Surrogate-model predictions

CsCl-type HoHg(111)/tetragonal MoSi2(001) interface by estimated r²SCAN+rVV10 => work of separation 2.9 J/m²
cubic TaIr3(100)/cubic ThN(100) interface by estimated r²SCAN+rVV10 => work of separation 3.5 J/m²
Sn(100) on SnO2(100) (rutile structure) by estimated r²SCAN+rVV10 (remark: this method failed a lab check: a work of adhesion's change between two substrates) => work of separation 0.9 J/m²
hexagonal Ru7B3(0001)/fcc Pb(111) interface by estimated r²SCAN+rVV10 => work of separation 3 J/m²
cubic Fe4N(110)/cubic Gd2O3(110) interface by estimated r²SCAN+rVV10 (remark: this method failed a lab check: work of separation) => work of separation 2.5 J/m²
A15 Nb3Au(100)/cubic Ir(100) interface by estimated r²SCAN+rVV10 => work of separation 6.2 J/m²
PbWO4(101) with a Mg(0001) overlayer by estimated r²SCAN+rVV10 (remark: this method failed a lab check: a work of adhesion's change between two substrates) => work of separation 0.6 J/m²
hexagonal Ti2GaC(0001)/hexagonal Pr(0001) interface by estimated r²SCAN+rVV10 => work of separation 2.9 J/m²
δ-NbN(100)/cubic Si(100) interface by estimated r²SCAN+rVV10 (remark: this method failed a lab check: work of separation) => work of separation 1.7 J/m²
CsCl-type NdCd(100)/hexagonal Ti5Si3(10-10) interface by estimated r²SCAN+rVV10 => work of separation 3 J/m²
cubic BaF2(110)/antiperovskite Sr3BiN(110) interface by estimated r²SCAN+rVV10 => work of separation 0.7 J/m²
Pm-3m TiIr3(100) on I4/mmm K2HgO2(001) by estimated r²SCAN+rVV10 (remark: this method failed a lab check: work of separation) => work of separation 0.7 J/m²